Compound; Space group; Case; Theory; γ_surf [J/m²]
DyNiGe(110) surface; Pnma; -; ML-DFT (r2SCAN); 1.47
Rb6La3InTe4S4(10-10) surface; P6_3mc; -; ML-r2SCAN+rVV10; 0.47
Ba3Au2(0001) surface; R-3; -; ML-DFT (r2SCAN); 0.38
Sr3Ca2Pb3(0001) surface; P6_3/mcm; -; ML-DFT (r2SCAN); 0.53
LaAgSn5(212) surface; P4/mmm; -; ML-DFT (r2SCAN); 0.49
Zn16Ge15SnSb8P24(110) surface; P1; -; ML-DFT (r2SCAN); 0.78
Sc3GeSi2; Immm; (001) surface; ML-DFT (r2SCAN); 1.13
Al5Au6Ga(112) surface; Immm; -; ML-DFT (r2SCAN); 0.76